Crystal; Symmetry; Case; Theory; Remark; Result
Ba2P2SO9; No. 2; -; ML-r2SCAN; -; mean linear CTE at 300 K 13.6 ppm/K
RbAl6Si2F27; R32; (21-31) surface, from the bulk band edges; ML-r2SCAN; -; ionization energy 10.79 eV
Pm-3m Pd3Sn(100) on Cmc21 Al4CO4(110); -; -; ML-r²SCAN+rVV10; this method failed a lab check; W_sep 1.33 J m⁻²
Cu2CaF6; No. 162; -; ML-r2SCAN; -; bulk modulus B0 80 GPa
Ga4AuSr; No. 63; -; ML-r2SCAN; -; free-carrier plasma frequency 5.04 eV
Be2Sr4Ge3O12; No. 227; -; ML-r²SCAN+U; -; mean linear CTE at 300 K 9.7 ppm/K
Th8PdCo3; No. 221; neutral Co monovacancy (VCo), Co-rich conditions; ML-r2SCAN; -; energy of formation 1.32 eV
amorphous As66Al22Zr8W4 oxide; -; -; ML-r²SCAN+rVV10; a learned potential made the glass; elastic modulus 54 GPa
amorphous Ga0.1Sb0.08Se0.82; -; -; ML-r²SCAN+D3; a learned potential made the glass; estimated bandgap energy with band tails omitted 1.22 eV
BaGa2Ge2O8; P21/c; As on O's site, in the growth that favours it most; ML-r²SCAN with HSE06 band edges; further charges may be stable; midgap formation energy 2.67 eV
Mg5SrGe2; No. 71; (101) face; ML-r2SCAN; -; energy of adsorption of CO (r²SCAN meta-GGA) -1.06 eV
AuYTiC; No. 156; (0001) face; ML-r2SCAN; -; vacuum work function 3.65 eV